Learned estimates of DFT results for known or invented materials (not first-principles results)

Q: What does ML-r²SCAN give for NbPd2Au2 [C2/m]?
A: The colour parameter L* is 80.1.

Q: What does ML-r²SCAN give for LaSc5Al3 [P63/mcm]?
A: The colour parameter L* is 76.9.